Task: estimate the ML-r2SCAN+U result for the scandium chromium fluoride ScCrF₅ [Imma] (remark: without LO-TO splitting).
Answer: highest optical phonon frequency at Γ 620 cm⁻¹

Task: estimate the ML-r2SCAN+rVV10 result for P6/mmm YSi2(11-20) on I4/mmm Mn2Au(103) (remark: this method failed a lab check).
Answer: work of separation 2.23 J m-2

Task: estimate the ML-DFT-r2SCAN result for the (100) surface of NbVW2S8 [Pmm2].
Answer: WF 5.90 eV

Task: estimate the ML-DFT-r2SCAN result for the sodium indium chromium oxide NaInCr₂O₈ [C2/m].
Answer: electron effective mass 2.9 m_0

Task: estimate the ML-r2SCAN with HSE06 band edges result for Mg at the Cu position (MgCu) in silver copper oxide AgCu₃O₂ [R3̄m] (remark: further charges may be stable).
Answer: donor level (+/0) above Ev 1.68 eV

Task: estimate the ML-DFT-r2SCAN result for a (100) slab of copper germanide Cu₁₉Ge [P4/mmm].
Answer: ΔE_H* (r2SCAN) -0.34 eV

Task: estimate the ML-r2SCAN+rVV10 result for the interface between Al₃Sc (111) and diamond-type C (110) (remark: this method failed a lab check).
Answer: work of separation 4.09 J m-2

Task: estimate the ML-r2SCAN and r2SCAN+rVV10 result for AlGaAs₂O₈ [P1̄].
Answer: ε_inf 3.70

Task: estimate the ML-r2SCAN+rVV10 result for glassy BSeS (atomic ratio B:Se:S = 40:24:36) (remark: a learned potential made the glass).
Answer: ΔE_form -0.42 eV atom⁻¹

Task: estimate the ML-r2SCAN+rVV10 result for amorphous B0.44Sr0.43P0.13O1.415 (remark: a learned potential made the glass).
Answer: density (d) 3.49 g/cm3

Task: estimate the ML-r2SCAN+rVV10 result for amorphous Al58Si34Cu8 oxynitride with 34% N (remark: a learned potential made the glass).
Answer: ΔE_form -2.34 eV atom⁻¹

Task: estimate the ML-r2SCAN with HSE06 band edges result for a HfRh contact to GaN (101̄0) (remark: this method failed a lab check).
Answer: Schottky barrier to the conduction band 0.65 eV